Machine-learning estimates, not calculations

[ML-estimated r2SCAN+rVV10] hexagonal NbN(10-11)/ZrSi2(010) junction: W_sep = 4.2 J m-2
[ML-estimated r2SCAN+rVV10] WN(0001)/NiTe2(0001) junction: W_sep = 2.3 J m-2
[ML-estimated r2SCAN+rVV10] KF(100)/Cu2ZnGeTe4(001) junction: W_sep = 0.4 J m-2
[ML-estimated r2SCAN+rVV10] ThTe(110)/AlN(11-20) junction (remark: this method failed a lab check: work of separation): W_sep = 1.2 J m-2
[ML-estimated r2SCAN+rVV10] Co2AlSi2(0001)/TiGe2(010) junction: W_sep = 2.1 J m-2
[ML-estimated r2SCAN+rVV10] Hf5Ge3(10-10)/InSb(110) junction (remark: this method failed a lab check: work of separation): W_sep = 2 J m-2
[ML-estimated r2SCAN+rVV10] YGe3(010)/Co2MnSi(211) junction: W_sep = 3.3 J m-2
[ML-estimated r2SCAN+rVV10] Co2B(101)/Cu2MgSiS4(010) junction (remark: this method failed a lab check: work of separation): W_sep = 1.3 J m-2
[ML-estimated r2SCAN+rVV10] Y3Ge4(001)/HfRu(110) junction: W_sep = 2.9 J m-2
[ML-estimated r2SCAN+rVV10] Th(111)/PtAl(111) junction: W_sep = 3.8 J m-2
[ML-estimated r2SCAN+rVV10] AlAs(110)/ilmenite-type CaSnO3(01-12) junction: W_sep = 1.6 J m-2
[ML-estimated r2SCAN+rVV10] Ta4N5(100)/ThSe(100) junction: W_sep = 2.3 J m-2
[ML-estimated r2SCAN+rVV10] Ti(0001)/YP(100) junction: W_sep = 2.5 J m-2
[ML-estimated r2SCAN+rVV10] Fm-3m PaAs(100) on Fm-3m TaN(100): W_sep = 1.8 J m-2
[ML-estimated r2SCAN+rVV10] Ti2InN(0001)/RbHgF3(110) junction (remark: this method failed a lab check: work of separation): W_sep = 4.4 J m-2
[ML-estimated r2SCAN+rVV10] Pd3Sn(100)/CuAu3(100) junction: W_sep = 4 J m-2
[ML-estimated r2SCAN+rVV10] CuS2(110)/CaS(100) junction (remark: this method failed a lab check: work of separation): W_sep = 0.5 J m-2
[ML-estimated r2SCAN+rVV10] I-42m Ag2ZnSnS4(001) on Pnma YScO3(100): W_sep = 0.6 J m-2
[ML-estimated r2SCAN+rVV10] Cu3Sn(100)/PdHg(110) junction: W_sep = 1.9 J m-2
[ML-estimated r2SCAN+rVV10] V(110)/Hf(0001) junction: W_sep = 4.4 J m-2
[ML-estimated r2SCAN+rVV10] Lu(10-11)/CaBr2(100) junction (remark: this method failed a lab check: work of separation): W_sep = 0.8 J m-2
[ML-estimated r2SCAN+rVV10] Pm-3m BaNbO3(100) on I4/mcm Co2B(101): W_sep = 3 J m-2
[ML-estimated r2SCAN+rVV10] TiSb2(112)/MgB2(0001) junction: W_sep = 3.2 J m-2
[ML-estimated r2SCAN+rVV10] Ni2Ge(001)/Mg(0001) junction: W_sep = 2.8 J m-2